ML estimates

* junction between NaNbxSb1−xO3 (x = 0.25) and CaxPb1−xSnO3 (x = 0.5), (001) orientation, at the in-plane lattice constant of SrHfO3: an ML model of a dielectric-dependent hybrid+SOC (remark: this method failed a lab check) valence band discontinuity ΔEv (positive if higher in the first layer) -0.9 eV
* β-AlIn0.25Ga0.75O3/β-Ga2O3 on β-AlGaO3(010): an ML model of a dielectric-dependent hybrid+SOC (remark: this method failed a lab check) valence band discontinuity ΔEv (positive if higher in the first layer) 0.0 eV
* junction between BaZrxSn1−xO3 (x = 0.75) and PbSnO3, (001) orientation, at the in-plane lattice constant of Ba0.5Pb0.5HfO3: an ML model of a dielectric-dependent hybrid+SOC (remark: this method failed a lab check) valence band discontinuity ΔEv (positive if higher in the first layer) -0.8 eV
* AgTaO3/KTaO3 on GdScO3(001): an ML model of a dielectric-dependent hybrid+SOC (remark: this method failed a lab check) valence band discontinuity ΔEv (positive if higher in the first layer) 0.7 eV
* PbMgO3/Na0.5Ag0.5NbO3 on BiInO3(001): an ML model of a dielectric-dependent hybrid+SOC (remark: this method failed a lab check) valence band discontinuity ΔEv (positive if higher in the first layer) -0.7 eV
* junction between β-Al1.25In0.25Ga0.5O3 and β-Al0.5In0.25Ga1.25O3, (−201) orientation, at the in-plane lattice constant of β-Ga2O3: an ML model of a dielectric-dependent hybrid+SOC (remark: this method failed a lab check) valence band discontinuity ΔEv (positive if higher in the first layer) -0.3 eV
* junction between PbTiO3 and BaZrO3, (001) orientation, at the in-plane lattice constant of AgNbO3: an ML model of a dielectric-dependent hybrid+SOC (remark: this method failed a lab check) valence band discontinuity ΔEv (positive if higher in the first layer) 1.3 eV
* junction between SrxCa1−xSnO3 (x = 0.5) and KTaO3, (001) orientation, at the in-plane lattice constant of BaTiO3: an ML model of a dielectric-dependent hybrid+SOC (remark: this method failed a lab check) valence band discontinuity ΔEv (positive if higher in the first layer) -0.5 eV
* junction between BaxCa1−xTiO3 (x = 0.5) and KTaO3, (001) orientation, at the in-plane lattice constant of LSAT: an ML model of a dielectric-dependent hybrid+SOC (remark: this method failed a lab check) valence band discontinuity ΔEv (positive if higher in the first layer) 0.5 eV
* junction between NaSbO3 and KTaxSb1−xO3 (x = 0.5), (001) orientation, at the in-plane lattice constant of NdGaO3: an ML model of a dielectric-dependent hybrid+SOC (remark: this method failed a lab check) valence band discontinuity ΔEv (positive if higher in the first layer) -0.2 eV
* NaNbO3/PbTi0.25Ge0.75O3 on BaSnO3(001): an ML model of a dielectric-dependent hybrid+SOC (remark: this method failed a lab check) valence band discontinuity ΔEv (positive if higher in the first layer) -0.6 eV
* junction between β-Al1.25In0.25Ga0.5O3 and β-(AlxGa1−x)2O3 (x = 0.75), (001) orientation, at the in-plane lattice constant of β-Ga2O3: an ML model of a dielectric-dependent hybrid+SOC (remark: this method failed a lab check) valence band discontinuity ΔEv (positive if higher in the first layer) 0.1 eV